{"formula": "SrZr0.25Ge0.75O3/Ba0.5Sr0.5Zr0.5Ge0.5O3 on CaZr0.75Ti0.25O3(001)", "xc": "an ML model of a dielectric-dependent hybrid with spin–orbit coupling", "remark": "this method failed a lab check", "hole barrier from SrZr0.25Ge0.75O3 into Ba0.5Sr0.5Zr0.5Ge0.5O3 [eV]": 0.3}
{"formula": "Ca4SnAs4", "sg": "P-43n", "xc": "ML-r²SCANh", "low-frequency dielectric constant": 17}
{"formula": "amorphous (SiO2)0.734(Ta2O5)0.133(La2O3)0.133", "xc": "an ML model of a learned potential", "density [g/cm³]": 4.2}
{"formula": "LaCo2As2", "sg": "I4/mmm", "case": "Co–As antisite pair, charge: 0", "xc": "ML-DFT-r2SCAN", "total energy change on exchanging the positions of two nearby atoms [eV]": 3.3}